Estimates, from a fitted model

# ML-estimated energy gap [eV]; ML-estimated highest zone-center phonon frequency [cm⁻¹]
CaCrAs2O7 = 2.72, 959
KTmS1.25O0.75 = 4.17, 439
HfAg2I6O18 = 3.38, 832
CsIn0.97Ga0.03Se2 = 2.68, 239
CoMn5O8 (I-4m2) = 1.93, 664
K6Nb0.54Ta3.46S22 = 1.99, 509
Cu0.7Tl0.3AuSe4 = 0.72, 247
Tl1.2Bi0.8Mn2O7 = 1.40, 695